Approximate values from a learned model for known or invented materials (not calculations):

MgGa₄As₄Se [R3m], Tm on the Mg site (Tm_Mg) / ML-hybrid DFT (HSE06) (remark: further charges may be stable; 4f levels left out) / trap level E_t − E_v (0/+) 1.44 eV